Estimates for ideal, clean interfaces

compound; method; work of separation per unit area [J m⁻²]
Im-3m Fe(100) on P6/mmm YbSi2(11-20); ML-r2SCAN+rVV10; 3.71
Bi2Ru2O7 (100) [Fd-3m] covered by Bi (01-12) [R-3m]; ML-r2SCAN+rVV10; 1.09